# Surrogate-model predictions for known or invented materials

Q: What does ML-r2SCAN+rVV10 give for palladium (001) on Ti-terminated calcium titanate (010) (orthorhombic perovskite type) (remark: this method failed a lab check)?
A: The work of separation (WoS) is 1.44 J/m².

Task: estimate the ML-r2SCAN+rVV10 result for monolayer SnS on Ti3C2Cl2.
Answer: unrelaxed work of adhesion 0.25 J/m²

Task: estimate the ML-r2SCAN+U result for CaCo2V2O8 (I41cd, No. 110) (T/K = 300).
Answer: lattice contribution to thermal conductivity in the isotopically pure limit 2.22 W/(m K)

Q: What does ML-DFT-r2SCAN give for PuGe4IrRh (I-42d)?
A: The ħω_p is 1.82 eV.

Q: What does ML-HSE06 with spin–orbit coupling give for the interface of indium arsenide with AlAs1−xSbx (x = 0.9375) on a (001) InP substrate (remark: this method failed a lab check)?
A: The valence band offset ΔEv (positive if lower in AlAs0.0625Sb0.9375) is -0.28 eV.

Task: estimate the ML-r2SCAN+U result for InNb2O4F2 (I41/amd, No. 141).
Answer: formation energy -2.66 eV atom⁻¹

Q: What does ML-DFT-r2SCAN give for La2CuAg (P4/mmm)?
A: The formation energy is -0.17 eV atom⁻¹.

Task: estimate the ML-DFT-r2SCAN result for ScCo on Si(111), with segregated Ca.
Answer: interface energy -0.22 J/m²

Task: estimate the ML model of a dielectric-dependent hybrid with spin–orbit coupling result for the interface of β-(InxGa1−x)2O3 (x = 0.25) with β-AlInxGa1−xO3 (x = 0.5) on a (001) β-In0.25Ga1.75O3 substrate (remark: this method failed a lab check).
Answer: conduction band offset ΔEc (positive if lower in β-In0.5Ga1.5O3) 0.44 eV

Q: What does ML-DFT-r2SCAN give for LaW2SbO9 (C2/c)?
A: The bulk modulus B is 42.0 GPa.

Task: estimate the ML-DFT-r2SCAN result for Na5H7Cr4O18 (P-1, No. 2).
Answer: conduction-band effective mass 21.1 m0

Q: What does ML-DFT-r2SCAN give for Au-doped Ta at 900 K?
A: The ΔG_seg (bulk → GB) is -0.52 eV.